hafnium trisulfide (HfS3) [Cmcm], Cl_S center / ML-DD-RSH-CAM (remark: further charges may be stable) / (+1/0) level relative to the valence band maximum: 1.89 eV
ScIn7As7PO24 [Pnma], (001) slab / ML-r2SCAN+rVV10 / IP: 5.82 eV
ThCoGe2 [Pnma], (100) slab / ML-r2SCAN+rVV10 / surface energy γ: 1.63 J m-2
amorphous Sn50Ga28Zn22 oxide / ML-r2SCAN with HSE06's shift (remark: a learned potential made the glass; this method failed a lab check) / estimated Tauc gap: 2.39 eV
Li2AgZn2 [R-3m], (0001) slab / ML-r²SCAN / surface energy γ: 0.72 J m-2
Mg3Zr2Ti3N8 [Pmmm], neutral V_N center, N-rich conditions / ML-r²SCAN / defect formation energy: 3.25 eV
Na4Ga3Ti3O12(BH4) [P-43n] / ML-r²SCAN / average electron effective mass: 2.9 m_0
AgGaTeSe [I212121], H_i center / an ML model of the study of a defect (r2SCAN+rVV10, against HSE06's band edges) (remark: further charges may be stable) / defect formation energy for a midgap Fermi level, minimized over the allowed atomic chemical potentials: 1.63 eV
lanthanum metaborate (LaB3O6) [Ibam] / ML-r²SCAN / hole mass: 2.00 m_0
Sr3TaSb3O [Pnma] / ML-HSE06 / optical dielectric constant: 7.62
a-SiO2/(Li,La)O_x/a-HfO2 (Li:La = 50:50 in the interlayer) / ML-r²SCAN (remark: a learned potential made the glass; this method failed a lab check; the HfO2 is largely crystalline) / change in threshold voltage: -0.775 V
ZnTe(110) [F-43m] with a Nb3Pt(110) [Pm-3n] overlayer / ML-r2SCAN+rVV10 with HSE06 band edges (remark: this method failed a lab check) / electron Schottky barrier: 0.98 eV
MoRe on amorphous SiO2 / ML-r²SCAN (remark: a learned potential made the glass) / work per unit area to separate the interface without relaxation: 1.76 J m-2
interface of Si1−xGex (x = 0.1875) with Al0.1875In0.8125P0.5Sb0.5, (001) orientation, at the in-plane lattice constant of ZnSe / ML-HSE06 + SOC (remark: this method failed a lab check) / valence band offset ΔE_v (positive if lower in Al0.1875In0.8125P0.5Sb0.5): -0.57 eV
Zn2OS [I-42d] / ML-DD-r2SCANH with spin-orbit coupling / estimated VBM–CBM gap: 3.10 eV
Ru(0001)–cubic perovskite-type KMgF3(110) interface / ML-r2SCAN+rVV10 (remark: this method failed a lab check) / reversible work per unit area to separate the interface into two free surfaces: 0.65 J m-2
BaAg/a-Al2O3 interface / ML-r²SCAN (remark: a learned potential made the glass) / work per unit area to separate the interface without relaxation: 1.96 J m-2
AgGaGeS4 [I-4], Sb on Ge's site / ML-HSE06 (remark: further charges may be stable) / (+1/0) level relative to the valence band maximum: 1.61 eV
LaPb3 on SiGe(001) / ML-r²SCAN / interfacial energy: 0.38 J m-2
interface of LaxY1−xScO3 (x = 0.5) with NaSbO3, (001) orientation, at the in-plane lattice constant of SrTiO3 / an ML model of a dielectric-dependent hybrid + SOC (remark: this method failed a lab check) / conduction band offset ΔE_c (positive if lower in La0.5Y0.5ScO3): -3.83 eV
amorphous Al57Zr21Si13Hf9 oxide / ML-r²SCAN (remark: a learned potential made the glass) / ε_s: 11.5
amorphous Te29Si9Se62 / ML-r2SCAN+D3 (remark: a learned potential made the glass) / formation energy: -0.06 eV atom⁻¹
glassy Se0.5S0.28In0.22 / ML-r2SCAN+rVV10 (remark: a learned potential made the glass) / formation energy: -0.25 eV atom⁻¹
ScTi3 [Fmmm] / ML-HSE06+D3 / formation enthalpy: 0.10 eV atom⁻¹
interface of InAs1−xPx (x = 0.0625) with InxGa1−xP (x = 0.8125), (001) orientation, at the in-plane lattice constant of InP0.75Sb0.25 / ML-HSE06 + SOC (remark: this method failed a lab check) / valence band offset ΔE_v (positive if lower in In0.8125Ga0.1875P): 0.21 eV
glassy Si0.56K0.24Al0.2O1.54 / ML-r²SCAN (remark: a learned potential made the glass) / ε_s: 5.56
MgHgCd2S4 [I-42m], Nd_Hg center / ML-r2SCAN with HSE06 band edges (remark: further charges may be stable; 4f levels left out) / (0/−1) level relative to the valence band maximum: 2.36 eV
interface of AlSb with HgxCd1−xSe (x = 0.3125), (001) orientation, at the in-plane lattice constant of GaSb / ML-HSE06 + SOC (remark: this method failed a lab check) / conduction band offset ΔE_c (positive if lower in AlSb): -1.50 eV
CoTa4Os5 [C2/m], (001) surface / ML-r²SCAN / vacuum work function: 4.57 eV
ScIn3Ge2Se10 [C2/m] / ML-HSE06 / estimated VBM–CBM gap: 1.71 eV
In0.1875Ga0.8125N/In0.125Al0.875N on GaN(10−10) / ML-HSE06 + SOC (remark: this method failed a lab check) / valence band offset ΔE_v (positive if lower in In0.125Al0.875N): 0.59 eV
glassy Te0.62Pd0.22Ge0.16 / ML-r2SCAN+rVV10 (remark: a learned potential made the glass) / density (d): 5.91 g/cm^3